Task: estimate the ML-r2SCAN meta-GGA result for Pt5Sb4 in I4/m.
Answer: predicted band gap including spin-orbit coupling 0.00 eV

Task: estimate the ML-HSE06 hybrid DFT result for orthorhombic K2SrPbBr6 in C222_1.
Answer: predicted band gap including spin-orbit coupling 3.83 eV

Q: What does ML-r2SCAN meta-GGA give for ZrTaSi in Pnma?
A: The predicted band gap including spin-orbit coupling is 0.00 eV.

Q: What does ML-HSE06 hybrid DFT give for rhombohedral GdAg2CaO6 in R3?
A: The predicted band gap including spin-orbit coupling is 0.60 eV.

Q: What does ML-r2SCAN+rVV10 give for tetragonal MgSc2BiN in P4/mmm?
A: The predicted band gap including spin-orbit coupling is 0.00 eV.

Task: estimate the ML-r2SCAN meta-GGA result for tetragonal In5IrAu4 in P4/mmm.
Answer: predicted band gap including spin-orbit coupling 0.00 eV

Q: What does ML-r2SCAN+rVV10 give for orthorhombic LaYScSb2O in Pnma?
A: The predicted band gap including spin-orbit coupling is 0.00 eV.

Q: What does ML-r2SCAN+rVV10 give for C9H8FIOSe in P21?
A: The predicted band gap including spin-orbit coupling is 2.94 eV.

Q: What does ML-r2SCAN+rVV10 give for Hg2BiI in I-42d?
A: The predicted band gap including spin-orbit coupling is 0.05 eV.

Q: What does ML-HSE06+D3 give for tetragonal RbGaAl2As2Se2 in I-4m2?
A: The predicted band gap including spin-orbit coupling is 2.11 eV.

Q: What does ML-r2SCAN meta-GGA give for tetragonal Zr9Ta8Zn4 in P4_2/mcm?
A: The predicted band gap including spin-orbit coupling is 0.00 eV.

Q: What does ML-HSE06 hybrid DFT give for tetragonal Ba2BiO in I4/mcm?
A: The predicted band gap including spin-orbit coupling is 0.04 eV.